## a-Ga–Ge–Te–S (19 at.% Ga, 23 at.% Ge, 17 at.% Te and 41 at.% S)
ML-r²SCAN+rVV10 results
remark: a learned potential made the glass
modulus of elasticity: 32 GPa

## amorphous Si87Ta7La3Sr3 oxide
ML-r²SCAN results
remark: a learned potential made the glass
ΔE<sub>form</sub>: -3.0 eV/atom

## Ca<sub>3</sub>In<sub>2</sub>P<sub>4</sub> [C2/c]
ML-r²SCAN results
clamped-ion permittivity ε<sub>∞</sub> computed with the r2SCAN functional: 9

## CsNaMgI3Br [Pnma]
ML-r²SCAN results
remark: without LO-TO splitting
top zone-centre optical mode: 291 1/cm